Surrogate-model predictions

BaMoO3(100) grown on Ni3Sn4(001) by surrogate r2SCAN+rVV10 → work of separation 1.75 J/m2
BiTaO4(010) grown on LaInO3(110) by surrogate r2SCAN+rVV10 → work of separation 1.13 J/m2
hexagonal Co(0001) grown on Zr3Te(110) by surrogate r2SCAN+rVV10 → work of separation 4.16 J/m2
PtSn2(110) grown on HfSiO4(101) by surrogate r2SCAN+rVV10 (remark: this method failed a lab check: work of separation) → work of separation 0.88 J/m2
ThSe(100) grown on Th3P4(110) by surrogate r2SCAN+rVV10 (remark: this method failed a lab check: work of separation) → work of separation 1.45 J/m2
Ir3Si4(100) grown on SrSn(001) by surrogate r2SCAN+rVV10 → work of separation 1.81 J/m2
MgCu2(100) grown on Zr3Te(100) by surrogate r2SCAN+rVV10 → work of separation 2.49 J/m2
C2/m TiO(201) on F-43m GaAs(110) by surrogate r2SCAN+rVV10 (remark: this method failed a lab check: work of separation) → work of separation 1.61 J/m2